{"compound": "Se in Cu at 700 K", "method": "ML-r2SCAN", "intergranular segregation free energy [eV]": -0.80}
{"compound": "CoZr₄Se₆S₅", "space_group": "P3m1, no. 156", "method": "ML-r2SCAN", "ρ(300 K) [μΩ-cm]": 115}
{"compound": "cubic Rb₂PtCl₆(111)/hexagonal ZnS(101̄0) [4H polytype] stack", "method": "ML-r2SCAN+rVV10 with HSE06 band edges", "valence-band edge of Rb₂PtCl₆ above that of ZnS [eV]": -1.49}
{"compound": "Ga₅Ba₃", "space_group": "Cmcm, no. 63", "method": "ML-r2SCAN", "remark": "without LO-TO splitting", "highest phonon wavenumber at q = 0 (without LO–TO splitting) [1/cm]": 194}
{"compound": "Ag3TaTe4", "space_group": "I-4c2", "system": "(001) surface", "method": "ML-r2SCAN", "VBM depth below vacuum [eV]": 4.88}
{"compound": "ordered K₁.₅Na₁.₅P", "space_group": "Pmmn, no. 59", "system": "Mg substituting for P (Mg_P)", "method": "ML-HSE06", "remark": "further charges may be stable", "(+1/0) level relative to the valence band maximum [eV]": 0.80}
{"compound": "ordered Fr₂Hf₀.₁₂₅Ti₀.₈₇₅ZnS₄", "space_group": "P6₃, no. 173", "method": "ML-r2SCAN+rVV10, quasi-harmonic to first order", "average linear CTE at room temperature (r2SCAN) [ppm/K]": 17.4}
{"compound": "Pm-3m FeNi3(110) on Fd-3m C(100), fit 3", "method": "ML-r2SCAN+rVV10 with HSE06 band edges", "remark": "this method failed a lab check", "n-type SBH [eV]": 4.31}
{"compound": "SnAg₂Be₆Te₃Se₆", "space_group": "Cm, no. 8", "system": "(0 1 0)-oriented surface", "method": "ML-RPBE", "RPBE adsorption energy of O [eV]": 0.42}
{"compound": "amorphous ZrO₂ covered by crystalline Ag₃Ta", "method": "ML-r2SCAN", "remark": "a learned potential made the glass; this method failed a lab check", "WF_eff [eV]": 3.85}
{"compound": "Ir(110)/ML ZrSe₂ junction", "method": "ML-r2SCAN+rVV10 with HSE06 band edges", "remark": "this method failed a lab check", "n-type SBH [eV]": 0.48}
{"compound": "amorphous Al59Ta25Sc9Fe7 oxide", "method": "ML-r2SCAN+rVV10", "remark": "a learned potential made the glass", "ρ [g/cc]": 5.07}
{"compound": "In0.1875Al0.4375Ga0.375N/AlN on ZnO(0001)", "method": "ML-HSE06+SOC", "remark": "this method failed a lab check", "conduction-band edge of AlN above that of In₀.₁₈₇₅Al₀.₄₃₇₅Ga₀.₃₇₅N [eV]": 1.33}
{"compound": "BiSbO₂", "space_group": "P6̄2m, no. 189", "method": "ML-r2SCAN", "estimated band gap [eV]": 0.00}
{"compound": "P2CuIn", "space_group": "P4/mmm", "system": "(112) surface", "method": "ML-r2SCAN", "r²SCAN adsorption energy of H [eV]": -0.40}
{"compound": "ZrV9Cr2S18", "space_group": "P1", "system": "S migration by the interstitial mechanism, path: the easiest", "method": "ML-r2SCAN+rVV10 on a learned potential's paths", "diffusion energy barrier [eV]": 0.58}
{"compound": "rhombohedral MnTiO₃(0001) covered by rocksaline MgMoN₂(0001)", "method": "ML-r2SCAN+rVV10", "remark": "this method failed a lab check", "work per unit area to separate the interface into two free surfaces [J m-2]": 2.78}
{"compound": "SnAl₄H₂Si₄B₂O₁₈", "space_group": "P1̄, no. 2", "method": "ML-HSE06", "ε_inf": 2.69}
{"compound": "AcB₃O₆", "space_group": "P1, no. 1", "method": "ML-HSE06", "estimated band gap [eV]": 6.96}
{"compound": "Cu2Al2TeSe3", "space_group": "P21", "system": "(100) surface", "method": "ML-r2SCAN", "VBM depth below vacuum [eV]": 5.28}
{"compound": "CdTe(110)–MoAl₅ interface", "method": "ML-r2SCAN with HSE06 band edges", "remark": "this method failed a lab check", "n-type SBH [eV]": 0.07}
{"compound": "Ni₂SrAs₂", "space_group": "I4/mmm, no. 139", "system": "(1 0 3)-oriented surface", "method": "ML-r2SCAN", "H₂O adsorption energy (r2SCAN) [eV]": -0.70}
{"compound": "ordered CdSn₀.₅Ge₀.₅As₂", "space_group": "I4̄, no. 82", "system": "(1 0 0)-oriented surface", "method": "ML-r2SCAN+rVV10", "E_surf [J m-2]": 0.79}
{"compound": "ZnWO4", "space_group": "P2/c", "system": "Fe on Zn's site", "method": "ML-HSE06", "remark": "further charges may be stable", "(0/−1) level relative to the valence band maximum [eV]": 4.30}
{"compound": "VBeCsO₄", "space_group": "P2₁/c, no. 14", "method": "ML-r2SCAN", "formation energy [eV/atom]": -2.69}
{"compound": "Hf₇PbO₁₅", "space_group": "P2₁, no. 4", "system": "(1 0 0)-oriented surface, from the bulk band edges", "method": "ML-HSE06", "VBM depth below vacuum [eV]": 6.31}
{"compound": "AlGaN₂(0001)–PdSi interface", "method": "ML-r2SCAN", "interface energy [J m-2]": 1.12}
{"compound": "hexagonal Pt₂Ge(101̄0) on top of orthorhombic Ta₃N₅(001)", "method": "ML-r2SCAN+rVV10 with HSE06 band edges", "remark": "this method failed a lab check", "n-type SBH [eV]": 0.68}
{"compound": "amorphous Si83Ti17 oxynitride with 21% N", "method": "ML-r2SCAN", "remark": "a learned potential made the glass", "estimated band gap E_g including band-tail states [eV]": 2.16}
{"compound": "La3Y5S8", "space_group": "R-3m", "system": "(0001) surface", "method": "ML-r2SCAN", "WF [eV]": 3.42}
{"compound": "Ta₉As", "space_group": "Cmcm, no. 63", "method": "ML-r2SCAN", "estimated band gap [eV]": 0.00}
{"compound": "GdTlNa₂Br₆", "space_group": "P2₁, no. 4", "system": "(0 0 1)-oriented surface", "method": "ML-r2SCAN", "VBM depth below vacuum [eV]": 6.86}